1. a-Ga₉S₆₆Se₂₅: ML-r²SCAN+D3 (remark: a learned potential made the glass) estimated band gap excluding tail states 1.70 eV
2. Pr₂VO₄(AsO₄) (P1̄), (0 0 1) surface: ML-r²SCAN specific surface energy 0.66 J/m2
3. Ba₂ZrGe₂Pb₄O₁₂ (Cm): ML-r²SCAN high-frequency relative permittivity 4.63
4. a-Ge₁₅S₈₀Te₅: an ML model of a learned potential specific mass 2.43 g cm⁻³
5. a-As₂₀Se₄₉Te₃₁: ML-HSE06 (remark: a learned potential made the glass) estimated band gap excluding tail states 1.64 eV
6. Cs2NiScF7 (Imm2): ML-r²SCAN+U estimated energy gap 5.25 eV
7. Nb3Cu on amorphous HfO2: ML-r²SCAN (remark: a learned potential made the glass) unrelaxed Wad 2.58 J/m2
8. gallium thallium nitride Ga₂TlN₃ (Cmc2₁): ML-HSE06 static relative permittivity 14.3
9. Ta₃Ag₂₁Sb₄S₂₄ (Pc), tantalum vacancy (V_Ta) diffusion, ion charge: 2, path: the easiest: ML-HSE06 on a learned potential's paths migration energy 1.73 eV
10. Na₁₅Ga₄C₈S₆ (P3m1): ML-PBEsol formation energy from the elements -0.55 eV atom⁻¹
11. monolayer SnO supported on Ta₂Se: ML-r²SCAN+rVV10 with HSE06 band edges (remark: this method failed a lab check) φBn 1.64 eV
12. two-layer CaCl₂O₄: ML-r²SCAN+rVV10 (remark: this method failed a lab check) interlayer separation energy 0.309 J/m2